{"formula": "Ca2PdCu2", "sg": "Immm, No. 71", "xc": "ML-r2SCAN meta-GGA", "bulk modulus B_0 [GPa]": 63}
{"formula": "Ni3Ir4Zn8", "sg": "P-3, No. 147", "xc": "ML-r2SCAN meta-GGA", "plasma frequency ω_p [eV]": 3.66}
{"formula": "β-Al0.25In0.5Ga1.25O3/β-Ga1.75Al0.25O3 heterostructure, strained to β-Al0.5Ga1.5O3 (010)", "xc": "an ML model of a dielectric-dependent hybrid+SOC", "remark": "this method failed a lab check", "conduction band offset (second layer relative to the first layer) [eV]": 0.62}
{"formula": "InBi/GaP(110) Schottky junction", "xc": "ML-r2SCAN with HSE06 band edges", "remark": "this method failed a lab check", "barrier height Φ_Bn [eV]": 1.45}